# Estimates from a network trained on simulations for materials that may not exist (not first-principles results)

[ML-r2SCAN] tetragonal Pd21Ge8 (I41/a, no. 88), neutral Ge-site vacancy, under germanium-rich conditions: net magnetic moment change Δμ = 0.00 μ_B